Predictions of a model fitted to DFT

With ML-r2SCAN with HSE06 band edges, we obtain for gallium substituting for titanium (Ga(Ti)) in K3SSiTi2Zn (Cm) (at the chemical potential limit most favorable to the defect) (remark: further charges may be stable) an E_f(q = +1, EF = E_VBM) of 0.68 eV.